Values estimated by a neural network for real and hypothetical materials (not calculations):

Ti₅Al₄Cu₆Ag₅ (P3m1) was studied in ML-r2SCAN, where its free-carrier plasma frequency equals 2.22 eV. Within ML-r2SCAN, Zr5Te8 (P-3m1) is found to have a free-carrier plasma frequency of 2.56 eV.